Estimated by a model fitted to DFT

1. zinc ferrite (100)/lead sulfide (100): estimated r2SCAN+rVV10 work of separation 1.26 J/m²
2. Zr₂Ni (101)/Sm₂O₂Te (101): estimated r2SCAN+rVV10 (remark: this method failed a lab check: work of separation) work of separation 2 J/m²
3. potassium zinc fluoride (100)/tin diselenide (0001): estimated r2SCAN+rVV10 work of separation 0.25 J/m²
4. P4/nmm ThOS(001) on Cmce Bi2TeO6(010): estimated r2SCAN+rVV10 work of separation 0.98 J/m²
5. TaIr₃ (100)/silicon (111): estimated r2SCAN+rVV10 (remark: this method failed a lab check: work of separation) work of separation 4.52 J/m²
6. iridium oxide (110)/Y₄C₅ (110): estimated r2SCAN+rVV10 work of separation 3.62 J/m²
7. dihafnium silicide (211)/hafnium (101̄0): estimated r2SCAN+rVV10 work of separation 3.74 J/m²
8. Fm-3m NiSi2(110) on Pm-3m TiRu(111): estimated r2SCAN+rVV10 work of separation 4.37 J/m²
9. Cmcm ZrSi2(010) on Pnma GdGaO3(100): estimated r2SCAN+rVV10 (remark: this method failed a lab check: work of separation) work of separation 1.93 J/m²
10. yttrium chromite (001)/disilicon dinitride oxide (100): estimated r2SCAN+rVV10 work of separation 3.35 J/m²
11. F-43m GaAs(100) on P-4m2 AlInP2(001) [zincblende (100)]: estimated r2SCAN+rVV10 work of separation 2.15 J/m²
12. palladium monotelluride (101̄1)/SmRh (110): estimated r2SCAN+rVV10 work of separation 2.05 J/m²